Neither calculated nor measured, every value below is a machine-learned model's estimate of what the named method would find. Some random noise has been added.

With surrogate r2SCAN, the interfacial segregation energy for interstitial H at the buried interface of PdGa (relaxed from COD 8103055)-covered Si(111) (remark: an idealized interface) is -0.63 eV.
The surrogate HSE06 data give the interstitial-to-cluster binding energy for the AsV complex in Ge with Ru at an interstitial site attached (remark: all defects neutral) as 4.38 eV.
Q: What is the surrogate r2SCAN interface segregation energy (lowest-energy interface site minus semiconductor bulk site) for Al occupying one Ge site at an interface site in the Os/Ge(111) stack (remark: an idealized interface)? A: -0.8 eV.
Surrogate r2SCAN | the Ba(110)/Y-terminated YB2(11-21) (aluminium diboride structure) junction incorporating a sheet density of 4.2e14 C atoms per cm² (remark: not checked against measurements) | separation energy per unit area (after relaxation, impurity kept on the side that minimizes the energy) | about 1.2 J/m²
The surrogate HSE06 result for the binding energy (positive means attraction) for neutral pair from neutral constituents of a S–B defect pair (S_{Se}–Bᵢ) in zinc-blende ZnSe is 1.3 eV.
What does surrogate HSE06 give for the E_bind for neutral defects (energy released on pairing) of the titanium–vacancy complex (Ti_i–V_O) in B1 magnesium oxide? 3.4 eV.
For the E_b (positive = bound) for neutral pair from neutral constituents for a complex of a Te-on-Sb substitution and a F interstitial defect in zinc-blende GaSb, the surrogate HSE06 value is 1.0 eV.
This section concerns an interface holding H at 2.4 atoms per nm² between Pd(001) and O-terminated PtCoO2(0001) (delafossite structure) (remark: not checked against measurements), whose work of separation after relaxation in surrogate r2SCAN is 1.2 J/m².
[surrogate HSE06] The complex binding energy for neutral defects (positive = bound) for the hydrogen–calcium complex (HP–CaGa) in zinc-blende gallium(III) phosphide is about 1.7 eV.
The surrogate r2SCAN prediction for the interface segregation energy of an interstitial Sc atom at the Si(100) face beneath a layer of Y5Ge3 (remark: an idealized interface) is about -1.67 eV.
For a system consisting of Au(001)/VB(111) (CrB structure) with Si at 0.33 monolayer coverage between film and substrate (remark: this method has passed no lab check, and failed one on pairs that react), the surrogate r2SCAN+rVV10 relaxed work of separation (cost per unit area of detaching the film, with the impurity on the more favourable face) is about 2.42 J/m².
For Cd on Ti's site next to interstitial Ta in tetragonal SrTiO3 (I4/mcm), we find the surrogate HSE06 complex binding energy (neutral pair from neutral constituents, positive = bound) to be 4.7 eV.
